Estimates for ideal, clean interfaces

cubic CoAl(110) on top of tetragonal Ta2Ni(101)
functional: ML-r2SCAN+rVV10
ideal work of separation: 4.6 J m-2

P6/mmm LaZn5(10-10) on Fm-3m Pd(100)
functional: ML-r2SCAN+rVV10
ideal work of separation: 4.12 J m-2

trigonal NiTe2(0001) on top of hexagonal MgTe(10-10)
functional: ML-r2SCAN+rVV10
remark: this method failed a lab check: work of separation
ideal work of separation: 0.32 J m-2

Pm-3m LaMg(110) on Fm-3m KBr(100)
functional: ML-r2SCAN+rVV10
remark: this method failed a lab check: work of separation
ideal work of separation: 0.3 J m-2